LaBiAl2Te6 (Imm2, #44) by ML-r²SCAN -> maximum thickness-mode electromechanical coupling coefficient k_t² 3.56 %
ZnHg2CdS4 (I-42m, #121) by ML-r2SCAN+rVV10 and r2SCAN -> maximum thickness-mode electromechanical coupling coefficient k_t² 2.65 %